Estimates, from a fitted model

For each compound: ML-estimated band gap [electron volts]; ML-estimated heat of formation [eV/atom]; ML-estimated melting temperature [K]; ML-estimated bulk modulus B [GPa]; ML-estimated volume per atom V₀ [Å³]
K3SmAs0.5P1.5S8: 2.77 -1.2 1000 20.7 26.6
Li0.95Na0.05Br: 7.31 -1.8 790 25.9 21.3
Fe2V2O7: 0.94 -2.1 1600 141 11.48
Rb2TeBr4I2: 1.67 -1.0 820 14.7 37.9
SiS3: 2.99 -0.63 670 13.3 23.9
Ba2Gd0.15Nd0.85RuO6: 1.39 -2.7 2100 128 15.18
Ba1.96Sr0.04CdP2: 1.36 -1.0 1400 42.0 30.2
Sn2SbS1.64Se0.36I3: 1.56 -0.40 680 20.4 33.1
Ba0.01Sr0.99S: 4.31 -2.5 2600 56 27.4
AlAs0.8Sb0.2: 1.77 -0.51 1700 71 23.9
K2TiAg2S4: 2.29 -1.1 1200 27.5 24.6
Ba0.1Sr1.9ZnTeS6: 2.27 -1.2 1100 41.5 24.6
KBr0.97F0.03: 7.24 -2.1 970 15.6 35.5
In3.9Ga0.1Se3: 0.72 -0.46 870 32.0 27.6
Ba0.25HfPb0.75O3: 3.58 -3.0 2000 133 14.30
Hg0.9Cd2.1AsSe4Br: 2.14 -0.47 880 30.3 26.9
In0.35Ga0.65As: 0.96 -0.36 1300 68 24.4
BaAl2SiS6: 4.05 -1.5 1400 39.3 22.7
Rb2Ge0.92Zr0.08F6 (space group P6_3mc, #186): 8.21 -3.0 860 23.0 16.38
HoNi0.736Co0.184Sb: 0.29 -0.9 1700 96 20.8
Cd8B5O15Cl0.95Br0.05: 3.46 -1.9 1500 109 12.21
LiMg0.3Hg0.7N: 1.17 -0.28 1100 78 12.20
Rb2Sr2Ge2O7: 4.84 -2.5 1500 58 17.42
RbScSe2: 2.40 -1.8 1600 43.8 27.2
Hg0.75Zn0.25Te: 0.19 -0.24 970 43.1 32.2
Mn(CN)2: 4.36 0.06 770 40.5 15.71
Ca2SnSe2S2: 2.00 -1.5 1300 39.0 27.2
SbH4NBr6: 2.57 -0.40 380 11.6 22.7
Sn0.85Ge0.15SbBS4: 2.00 -0.43 820 20.7 23.3
Mg2In2Se3Te2: 1.96 -0.9 1200 33.5 28.3
Cs4MnSb2H12: 2.21 -0.23 580 11.9 21.1
K0.94Na0.06LaTiO4: 4.09 -3.3 1800 101 14.19